ML estimates for materials that may not exist

## Li3Ag15IBr17 (2-1-11) in P31m
ML-r2SCAN+rVV10 results
valence band maximum below the vacuum level: 6.20 eV

## MnRh2O4 in Fd-3m, (100) surface
ML-r2SCAN results
valence band maximum below the vacuum level: 4.14 eV

## BiTiBO5 (010) in C2/c
ML-r2SCAN results
valence band maximum below the vacuum level: 6.57 eV

## Mo2B2O9 (10-2) in P21/c
ML-r2SCAN results
valence band maximum below the vacuum level: 8.45 eV

## Li2CuNbO4 (010) in Pmn21
ML-r2SCAN results
valence band maximum below the vacuum level: 4.23 eV

## K8Sc7Te14AuS2 (11-1) in Cc
ML-r2SCAN+rVV10 results
valence band maximum below the vacuum level: 4.44 eV

## CuZn35O36 (11-20) in P3m1
ML-r2SCAN results
valence band maximum below the vacuum level: 5.59 eV

## Na3Ga3(TeO6)(AsO4)2 (0001) in P321
ML-PBEsol results
valence band maximum below the vacuum level: 6.63 eV

## Sr6Mg2As3P17 (010) in Cmc21
ML-r2SCAN+rVV10 results
valence band maximum below the vacuum level: 4.04 eV

## NdCd2BN3H in P-62c, (0001) surface
ML-r2SCAN results
remark: 4f levels left out
valence band maximum below the vacuum level: 3.92 eV

## Li6Gd2Y3H9O15 in P63/m, (10-10) surface
ML-r2SCAN results
valence band maximum below the vacuum level: 5.09 eV

## SrAg2Se2 (10-10) in P-3m1
ML-r2SCAN+rVV10 results
valence band maximum below the vacuum level: 4.59 eV

## Be2NI (011) in Pnma
ML-r2SCAN+rVV10 results
valence band maximum below the vacuum level: 5.87 eV

## Sc2AlGaB4O12 (100) in Pc
ML-r2SCAN results
valence band maximum below the vacuum level: 7.46 eV

## Mg2SnSeI4 in Cmcm, (110) surface
ML-r2SCAN results
valence band maximum below the vacuum level: 5.78 eV

## KPbBi (010) in Pnma
ML-r2SCAN+rVV10 results
valence band maximum below the vacuum level: 3.57 eV

## Rb3NiH5 (100) in P4/mbm
ML-r2SCAN results
valence band maximum below the vacuum level: 3.03 eV

## SrTm2O4 (130) in Cmcm
ML-r2SCAN results
remark: 4f levels left out
valence band maximum below the vacuum level: 4.34 eV

## NaAcMgO3 (001) in C2/m
ML-r2SCAN results
valence band maximum below the vacuum level: 3.99 eV

## YZn3Ni6AgO11 in R-3m, (01-12) surface
ML-r2SCAN+rVV10 results
valence band maximum below the vacuum level: 4.46 eV

## RhPO4 in P-1, (001) surface
ML-r2SCAN results
valence band maximum below the vacuum level: 6.83 eV

## Ni7ZnAl12O24Se2 (10-14) in R3m
ML-r2SCAN results
valence band maximum below the vacuum level: 4.99 eV

## KZn2(BO3)Cl2 (11-20) in R32
ML-r2SCAN results
valence band maximum below the vacuum level: 6.76 eV

## NaU2P3O14 (011) in Pbcn
ML-r2SCAN results
valence band maximum below the vacuum level: 7.55 eV